Estimates, from a fitted model

ML-estimated band gap [electron volts]
Zn2.9Cd0.1P2, 1.3
KP<sub>3</sub>Ge<sub>2</sub> [C2/c], 1.4
Ni0.95Zn0.05H8P2O10, 5.2
MgSO<sub>3</sub>, 6.8
Lu0.05Y0.95OBr [P4/nmm], 5.7
Sn0.02TePb0.98, 0.27
CdTi<sub>2</sub>(PO<sub>5</sub>)<sub>2</sub>, 3.3
Sc<sub>0.95</sub>In<sub>0.05</sub>VO<sub>4</sub>, 3.4
Sr<sub>4</sub>SbAsS [I4mm], 1.4
Be<sub>2</sub>Si, 1.1
Ba<sub>0.8</sub>Sr<sub>0.2</sub>MgC<sub>2</sub>O<sub>6</sub>, 6.3
Al<sub>0.7</sub>In<sub>0.5</sub>As<sub>0.5</sub>P<sub>0.3</sub>, 1.3
Dy<sub>3</sub>BiS<sub>6</sub>, 1.5
Bi<sub>9</sub>Te<sub>3.6</sub>Se<sub>2.4</sub>O<sub>7.5</sub>, 0.50
PdCd<sub>3</sub>(SeCl<sub>2</sub>)<sub>2</sub>, 2.0
Bi<sub>3</sub>Se<sub>2</sub>PO<sub>11</sub>, 3.7
SeCl4O4, 3.1
Li<sub>2</sub>Ir<sub>4</sub>Se<sub>4</sub>O<sub>19</sub>, 2.0
Zn<sub>0.05</sub>Mg<sub>0.95</sub>O [P6<sub>3</sub>/mmc], 7.3
EuV<sub>2</sub>AsO<sub>8</sub>, 2.4
Rb<sub>1.9</sub>N<sub>0.1</sub>H<sub>0.48</sub>TeCl<sub>6</sub> [Fm-3m], 2.6
F3LiNi, 5.4
AlAsS<sub>4</sub>, 2.7
Ge<sub>0.95</sub>Si<sub>0.05</sub>O<sub>2</sub>, 5.0
Ge<sub>0.6</sub>Sn<sub>0.4</sub>S, 1.4
CdZrS<sub>3</sub>, 2.1
Sr<sub>3</sub>LaGaO<sub>6</sub>, 4.9
Mn13V1.96In0.04SbO24 [P31m], 2.1
K<sub>0.2</sub>Tl<sub>0.3</sub>GePb<sub>1.75</sub>S<sub>4</sub>, 1.9
PbScCuS<sub>3</sub>, 1.4
Ca<sub>3</sub>LaFe<sub>2</sub>O<sub>6</sub>F<sub>3</sub>, 2.5
Cs2AgAuI6, 1.1